These calculated values have been blurred a little, so none is exact.

The predicted CBO (Zn2V2O7 relative to CuCl) for Zn2V2O7(021)/CuCl(110), using approximate r²SCAN+rVV10 with HSE06 band edges, is about -1.08 eV.
Note that the approximate r²SCAN (VASP, relaxed) segregation energy relative to the bulk for Ga for Ge in plane 5 (site 5, with 3 Ge and 1 Si as neighbours) at a contact of amorphous Ti0.50(Si,Ge)0.50 on Si0.5Ge0.5, wide sample 3 is -0.06 eV.
Going by approximate HSE06, the binding energy (neutral pair from neutral constituents, energy released on pairing) for a V_O-Ga_Sn pair in rutile tin dioxide should be 2.61 eV.
For Ga on Hf's site next to Si on Hf's site in HfZrO4 (Pc, an ordered alloy), we find the approximate HSE06 (-/0) level relative to the valence band maximum to be about 1.08 eV.
The approximate HSE06 value of the binding energy (neutral pair from neutral constituents, energy released on pairing) for a V_Si-Zr_Si pair in alpha-quartz silica (P3_221, trigonal) (remark: Zr_Si–v_Si can rearrange into a lower defect) is 2.15 eV.
The short answer is that the approximate HSE06 binding energy (Fermi level in the middle of the gap, energy released on pairing) for Ga on Ge's site next to In on Ge's site in diamond-cubic Ge (Fd-3m) is about -0.88 eV.
When a V_As-C_As pair in zinc-blende gallium arsenide is treated with approximate HSE06, the metastable (2-/-) level's depth below the conduction band minimum is 0.41 eV.
In this work, the CBO (SrGeTeO6 relative to Ge2Sb2Te5) for SrGeTeO6(11-22)/Ge2Sb2Te5(0001) at the approximate r²SCAN+rVV10 with HSE06 band edges level is 1.40 eV.
Question: For Al0.5Ga0.5As0.9375Sb0.0625/In0.375Ga0.625As0.6875Sb0.3125 on InP(001), what is the VBO (Al0.5Ga0.5As0.9375Sb0.0625 relative to In0.375Ga0.625As0.6875Sb0.3125) in approximate HSE06 + SOC? Answer: -0.49 eV.
We consider a P_Si-P_Si pair in diamond cubic silicon (Fd-3m, cubic), for which the approximate HSE06 binding energy (neutral pair from neutral constituents, energy released on pairing) is 0.25 eV.
Based on approximate r2SCAN, the relative energy of the most stable configuration found at 3.84 Å separation (q = 0, closest pair set to zero) for a Ta_Hf-N_O pair in monoclinic hafnium oxide is estimated at 0.7 eV.
The approximate HSE06 functional places the ΔE_seg (In0.25Ga0.75As bulk → interface) for the B-on-Ga or B-on-In substitutional defect at the interface of In0.25Ga0.75As on (001) GaAs (1.56 x 10^14 cm^-2) at about 0.0 eV.
With the approximate HSE06 functional, the ΔE_seg (GaN bulk → interface) for the Cd-on-Ga or Cd-on-In substitutional defect at the interface of In0.25Ga0.75N on (0001) GaN (2.85 x 10^14 cm^-2) (remark: a nearly equal site gives another shift) works out to about -0.25 eV.
For a system consisting of F on O's site next to interstitial H in Si2N2O (Cmc21) (remark: the host may rearrange around F_O–H_i(0)), the approximate r2SCAN (2-/0) level relative to the valence band maximum is 4.70 eV.
Note on migration of the Be_Zn–V_Zn pair in zinc-blende ZnTe (F-43m, cubic, -2 charge state): 3D migration energy barrier Em with approximate HSE06 is 1.60 eV.
